Surrogate-model predictions for possibly hypothetical materials:

monoclinic InNbO4(010) surface by ML-r2SCAN => ionization potential (IP) 7.26 eV
K2Cd4MnO4(ClO4)(OH)8 (P1, No. 1) by ML-r2SCAN => shear elastic modulus 10.6 GPa
MgSiSb2 (I-42d, No. 122), Si-on-Sb antisite defect by ML-DD-RSH-CAM (remark: further charges may be stable) => (+/0) thermodynamic transition level above the valence band edge 0.06 eV
Sr2InTaO6(100) surface (Fm-3m, No. 225) by ML-RPBE => adsorption energy of atomic hydrogen at the GGA-RPBE level 0.09 eV
NaSrP (F-43m), (331) surface, from the bulk band edges by ML-HSE06 => ionization potential (IP) 3.55 eV
AlInP2 (100) (P-4m2) [zincblende (110)] deposited on NiO (100) (Fm-3m) by ML-r2SCAN+rVV10 (remark: this method failed a lab check) => ideal work of separation (W_sep) 1.00 J/m2
Zr9TaTl2C9 (Pmm2, No. 25) by ML-PBEsol => predicted bandgap energy 0.00 eV
amorphous Sb61Fe8Na31 by ML-r2SCAN+rVV10 (remark: a learned potential made the glass) => density 5.20 g/cm³
glassy SiO2-P2O5-BaO-Al2O3 (13.9 mol% BaO, 12.1 mol% P2O5 and 3.5 mol% Al2O3, balance SiO2) by ML-r2SCAN with HSE06's shift (remark: a learned potential made the glass; this method failed a lab check) => predicted optical band gap (Tauc) 7.03 eV
Cd2GeO4 (Pnma), (210) surface by ML-r2SCAN+rVV10 => γ_surf 1.03 J/m2
Mg2V2O7 (P21/c, No. 14), Si dopant on a vanadium site by ML-r2SCAN with HSE06 band edges (remark: further charges may be stable) => acceptor ionization energy (0/−) 1.85 eV
W5Ag3 (I4/mcm, No. 140) by ML-r2SCAN => direction-averaged coefficient of linear thermal expansion (CLTE) at 300 K 8.8 10⁻⁶/K
Ca4ZnAs4 (P42/nmc, No. 137) by ML-r2SCAN+rVV10 => plasma frequency 2.14 eV
Hf-doped Ag at 600 K by ML-r2SCAN => Gibbs free energy of grain boundary segregation -0.09 eV
NaCuHfS3 (Cmcm) by ML-r2SCAN => E_form -1.41 eV/atom
Rb2RuTe3O12 (R-3m, No. 166) by ML-r2SCAN => effective mass of holes 6.1 m0
Y2HfS5 (P31c, No. 159) by ML-r2SCAN => predicted bandgap energy 1.63 eV
Nb9O21(PO4) (P-1) by ML-HSE06 => predicted bandgap energy 3.62 eV
Rb4Sr8SbAs3O4 (Pm) by ML-HSE06 => predicted bandgap energy 1.78 eV
NdN (100) (Fm-3m)/Y6WO12 (10-11) (R-3) heterointerface by ML-r2SCAN+rVV10 with HSE06 band edges (remark: 4f levels left out) => VBO (NdN relative to Y6WO12) 3.02 eV
Na2TiF6(001) surface (P42/mnm, No. 136), from the bulk band edges by ML-HSE06 => ionization potential (IP) 9.36 eV
Ba6In6Ga3Pd13 (P2/m) by ML-r2SCAN => shear elastic modulus 22.5 GPa
Ru on 3C-SiC (110) by ML-r2SCAN => interfacial energy γ 2.31 J/m2
Sr3O2Br2 (Pnma, No. 62) by ML-r2SCAN+rVV10 => B_0 39.3 GPa